Estimated by a model fitted to DFT

TiSi2(010) (Cmcm)/CaCl2(010) (Pnnm) | surrogate r²SCAN+rVV10 (remark: this method failed a lab check: work of separation) | interfacial work of separation 0.6 J m⁻²
P63/mmc WB2(0001) on P63/mmc Ta2AlC(0001) | surrogate r²SCAN+rVV10 | interfacial work of separation 6.82 J m⁻²
Ti3AlN(100) (Pm-3m)/ZnAl2O4(100) (Fd-3m) | surrogate r²SCAN+rVV10 (remark: this method failed a lab check: work of separation) | interfacial work of separation 3.11 J m⁻²
GaAs(110) (F-43m)/CsICl2(01-12) (R-3m) | surrogate r²SCAN+rVV10 | interfacial work of separation 0.37 J m⁻²